# Neural-network predictions for materials that may not exist

[ML-DFT-r2SCAN] Ge(111)/LaH2 interface: interfacial energy = -0.29 J/m^2
[ML-DFT-r2SCAN] 3C-SiC(110)/PtGe interface: interfacial energy = 1.60 J/m^2